These calculated values have been blurred a little, so none is exact

sapphire (alumina), (Ge_Al + Ga_Al) complex / approximate HSE06 hybrid DFT (remark: some electrons of Ga_Al–Ge_Al(-3) may be the host's own) / ε(−/3−) − Ev 8 eV
monoclinic hafnium oxide, (Mg_Hf + C_O) complex / approximate HSE06 hybrid DFT / ε(+/0) − Ev 3.46 eV
c-silicon, (S_Si + Bi_Si) complex / approximate HSE06 hybrid DFT / E_bind (energy released on pairing) for Bi_Si^{×} + S_Si^{×} ⇌ (Bi_Si-S_Si)^{×} 1.53 eV
4H-SiC [P63mc], S on C's site next to a vacancy of C / approximate HSE06 hybrid DFT / ε(+/0) − Ev 1.74 eV
alpha-quartz silica [P3221], (N_O + C_O) complex / approximate HSE06 hybrid DFT / E_bind (energy released on pairing) for C_O^{×} + N_O^{×} ⇌ (C_O-N_O)^{×} 3.08 eV